Machine-learning estimates for materials that may not exist (not first-principles results)

ML-r2SCAN with HSE06's shift predicts that amorphous B42Sr33Al25 oxide (remark: a learned potential made the glass; this method failed a lab check) has an estimated Tauc gap of 6.08 eV.
ML-RPBE predicts that the (01-11) surface of Pd2Ni3 (space group P-3m1) has an adsorption energy of CH3 by RPBE of 0.82 eV.
an ML model of the study of a defect (r2SCAN+rVV10, against HSE06's band edges) gives fluorine incorporated on the selenium sublattice (F_Se) in ordered Hg₀.₂₅Cd₀.₇₅Se (space group Pmn2₁) (remark: further charges may be stable) a defect's formation energy in mid-gap, under the growth that favours it of 0.81 eV.
ML-r2SCAN+rVV10 gives Y₇Ga₂Te₂ (space group Imm2) an estimated band gap of 0.00 eV.
ML-r2SCAN+U on a learned potential's paths predicts that Sr migration by the vacancy mechanism in SrMgO2 (space group Cmcm) (charge: 2, path: the easiest) has a migration barrier of 1.64 eV.
ML-DFT-r2SCAN gives YRh on 3C-SiC(001) an interface energy of 1.12 J/m².
ML-DFT-r2SCAN gives the (111) face of Ca₅Pt₂Ga₂O₅ (space group P4/mmm) a work function of 2.83 eV.
an ML model of a dielectric-dependent hybrid+SOC predicts that a Sr₀.₅Pb₀.₅SnO₃/BaZr₀.₅Ti₀.₅O₃ heterostructure grown on PrScO₃(001) (remark: this method failed a lab check) has an electron barrier from the first layer into the second of 0.25 eV.
ML-HSE06+SOC predicts that an In₀.₁₂₅Al₀.₆₈₇₅Ga₀.₁₈₇₅P/InGaSb (In fraction 0.1875) heterostructure grown on GaP₀.₃₁₂₅Sb₀.₆₈₇₅(001) (remark: this method failed a lab check) has an electron barrier from the first layer into the second of 0.37 eV.
ML-DFT-r2SCAN gives the (001) face of Y₃Cu₇Sn₄ (space group C2/m) a work function of 4.14 eV.
ML-DFT-r2SCAN gives melt-quenched amorphous SiO₂–Al₂O₃–MgO (69.7 mol% SiO₂, 14.3 mol% Al₂O₃, 16 mol% MgO) (remark: a learned potential made the glass) a formation energy of -2.96 eV/atom.
ML-DFT-r2SCAN gives La₂NiZn₂P₃ (space group P6₃/mmc) a formation energy of -1.08 eV per atom.
ML-DFT-r2SCAN gives the (111) face of MgTmSc₂ (space group Fd-3m) a work function of 3.36 eV.
ML-DFT-r2SCAN predicts that ordered ZrSn₀.₂₅Si₀.₇₅ (space group Pm) has a bulk modulus of 134 GPa.
ML-r2SCAN+U+rVV10 gives GaCl₃ (space group R-3) (at 300 K) an isotopically pure lattice thermal conductivity of 2.96 W/(m K).
ML-r2SCAN+rVV10 gives Na₄ZnGa (space group Pmmm) a shear modulus of 8.3 GPa.
ML-r2SCAN+rVV10 predicts that CuS(0001) grown on hexagonal NbN(10-11) (remark: this method failed a lab check) has a work of separation of 3.75 J/m².
an ML model of the study of adsorption in HSE06+D4 (starting from r2SCAN's structures) gives the (102) face of Cu₅Be₃ (space group P4/mmm) an adsorption energy of H by HSE06+D4 of -0.61 eV.
ML-r2SCAN+rVV10 predicts that Sr₆P₁₇H₁₈S₂Br₂N₁₁ (space group C2/c) has a shear modulus of 15.1 GPa.
ML-DFT-HSE06 gives FeGa7(BF4)8 (space group P1) an estimated band gap of 2.54 eV.
ML-r2SCAN+rVV10 with HSE06 band edges gives Hf(10-11) on a SrTe(100) substrate (remark: this method failed a lab check) an electron barrier of 0.18 eV.
ML-r2SCAN with HSE06 band edges predicts that copper in an interstitial position (Cuᵢ) in LiGaW₂O₈ (space group P2/c) (in the growth that favours it most) (remark: further charges may be stable) has a formation energy with Fermi level in mid gap of 0.48 eV.
ML-DFT-HSE06 predicts that Rb3VS4 (space group I-42m) has an electronic permittivity of 3.55.
ML-r2SCAN+rVV10 predicts that melt-quenched amorphous Ga₂O₃–HfO₂ (58.7 mol% Ga₂O₃, 41.3 mol% HfO₂) (remark: a learned potential made the glass) has a density of 6.45 g/cm³.
ML-DFT-HSE06 predicts that melt-quenched amorphous Al₂O₃–Ta₂O₅–SiO₂–MgO (46.8 mol% Al₂O₃, 33.3 mol% Ta₂O₅, 10.8 mol% SiO₂, 9 mol% MgO) (remark: a learned potential made the glass) has an estimated gap with tail states of 4.97 eV.
ML-r2SCAN+rVV10 gives Sn₄Se₃Cl₂ (space group C2/m) a bulk modulus of 30.3 GPa.
ML-r2SCAN+rVV10 predicts that Mg₄Zr₃ (space group I4/mmm) has an estimated band gap of 0.00 eV.
ML-DFT-r2SCAN gives TaZnCAs (space group P6₃/m) a formation energy of -0.22 eV per atom.
ML-DFT-r2SCAN predicts that Au₂VPt₃ (space group Pm) has an estimated band gap of 0.00 eV.
ML-r2SCAN+rVV10 gives melt-quenched amorphous SnO₂–SiO₂–WO₃ (61 mol% SnO₂, 20 mol% SiO₂, 19 mol% WO₃) (remark: a learned potential made the glass) a density of 5.62 g/cm³.
ML-DFT-r2SCAN gives Sr₃CuAg₃ (space group C2/m) a formation energy of -0.20 eV per atom.
ML-r2SCAN+rVV10 gives the (001) face of GeCO₄ (space group P-1) an ionization energy of 8.27 eV.